Machine-learning estimates, not calculations

{"compound": "cubic zinc sulfide (110)/orthorhombic potassium aurate (001)", "method": "estimated r2SCAN+rVV10", "work of separation [J/m²]": 0.2}
{"compound": "film of lanthanum(111) on tin monoxide (001)", "method": "estimated r2SCAN+rVV10", "remark": "this method failed a lab check: a work of adhesion's change between two substrates", "work of separation [J/m²]": 1}
{"compound": "film of Pt3Sn(111) on Ti-terminated titanium diboride (0001)", "method": "estimated r2SCAN+rVV10", "remark": "this method has passed no lab check, and failed one on pairs that react", "work of separation [J/m²]": 5.2}
{"compound": "Cd(0001) on LaAlO3(10−10) (rhombohedral perovskite structure)", "method": "estimated r2SCAN+rVV10", "remark": "this method failed a lab check: a work of adhesion's change between two substrates", "work of separation [J/m²]": 0.5}